A fitted model's guesses for real and hypothetical materials (not simulated directly).

- S4 Te2 Ti3 in P3m1, trigonal: ML-r2SCAN+rVV10 Fermi velocity v_F (rms) 3.29 ×10⁵ m/s
- As1 Ga1 La1 Rh2 in R3m, rhombohedral: ML-DFT-r2SCAN Fermi velocity v_F (rms) 4.12 ×10⁵ m/s
- Al2 Ce1 Ru2 in Fddd, orthorhombic: ML-DFT-r2SCAN Fermi velocity v_F (rms) 1.87 ×10⁵ m/s
- Mn2 Rh1 Ta3 in P4/mmm, tetragonal: ML-DFT-r2SCAN Fermi velocity v_F (rms) 4.00 ×10⁵ m/s
- YSnIn5 in P4/mmm: ML-DFT-r2SCAN Fermi velocity v_F (rms) 9.1 ×10⁵ m/s
- Pd5Zn2Au2 in P-1: ML-DFT-r2SCAN Fermi velocity v_F (rms) 6.59 ×10⁵ m/s
- Tl3Rh2IrO9 in R-3m: ML-DFT-r2SCAN Fermi velocity v_F (rms) 1.87 ×10⁵ m/s
- F1 In1 Ni3 in P21/m, monoclinic: ML-DFT-r2SCAN Fermi velocity v_F (rms) 2.61 ×10⁵ m/s